Machine-learning estimates.

[ML-r2SCAN+rVV10] stack of two LiClO2 monolayers (remark: this method failed a lab check): reversible work of separation per unit interface area = 0.29 J/m^2
[ML-r2SCAN+rVV10] bilayer Nb2Te6I (remark: this method failed a lab check): reversible work of separation per unit interface area = 0.31 J/m^2
[ML-r2SCAN+rVV10] bilayer CrSbTe3 (remark: this method failed a lab check): reversible work of separation per unit interface area = 0.32 J/m^2
[ML-r2SCAN+rVV10] stack of two NaTaI6 monolayers (remark: this method failed a lab check): reversible work of separation per unit interface area = 0.22 J/m^2
[ML-r2SCAN+rVV10] stack of two TaCoTe4 monolayers (remark: this method failed a lab check): reversible work of separation per unit interface area = 0.36 J/m^2
[ML-r2SCAN+rVV10] stack of two Nb2PtS6 monolayers (remark: this method failed a lab check): reversible work of separation per unit interface area = 0.35 J/m^2
[ML-r2SCAN+rVV10] bilayer NiMoSO6 (remark: this method failed a lab check): reversible work of separation per unit interface area = 0.43 J/m^2
[ML-r2SCAN+rVV10] stack of two Hf2AsS2 monolayers (remark: this method failed a lab check): reversible work of separation per unit interface area = 0.33 J/m^2